Formula  Method  Valence offset (film less substrate) [eV]
Cmce BaB2Se6(001) on Cmce Ta3I7(001)  ML-r2SCAN+rVV10 with HSE06 band edges  -0.33
TlBr(110) [Pm3̄m]/ZnGa₂O₄(110) [Fd3̄m] junction  ML-r2SCAN+rVV10 with HSE06 band edges  1.81